The following values are all machine-learning estimates of the named functional's results, rather than calculations or measurements. Some random noise has been added.

As for the In/Ge(110) heterointerface hosting a substitutional Be atom (remark: an idealized interface), the interfacial segregation energy (energy at the preferred interface site, taking the semiconductor interior as zero) with estimated r²SCAN comes out at about -0.45 eV.
If estimated r²SCAN is used for F at an interstitial site at the NbGa3/SiGe(100) interface (remark: an idealized interface), the resulting segregation energy per atom (most stable interface position minus a position inside the semiconductor) is about -1.6 eV.
Modelling the Cr_i defect at the junction of Os (hcp) and Si(100) (remark: an idealized interface) with estimated r²SCAN, one finds that the best-site segregation energy is -1.51 eV.
The estimated r²SCAN value of the interface segregation energy (referenced to the dopant inside the semiconductor, negative if the best interface site attracts it) for YRh on Si(111) with the H_i defect at the interface (remark: an idealized interface) is -1.7 eV.
For an extra Cu atom between lattice sites in the interfacial region of a-SiO1.22N0.52/Si(100) (remark: an idealized interface; a learned potential made the glass), the dopant segregation energy at the estimated r²SCAN level of theory is -0.5 eV.
The estimated r²SCAN dopant segregation energy for the V5Si3/SiGe(100) interface with the Li_i defect (remark: an idealized interface) is about -1.17 eV.
For the interfacial segregation energy (energy at the preferred interface site, taking the semiconductor interior as zero) of P occupying one Ge site at the boundary between Ge(110) and a film of Ni2Ge (remark: an idealized interface), estimated r²SCAN yields -1.1 eV.
In the estimated r²SCAN description of an interstitial Co atom at the interface between Ta and Ge(100) (remark: an idealized interface), the dopant segregation energy (best interface site relative to the semiconductor interior, negative if the interface is preferred) is -1.77 eV.
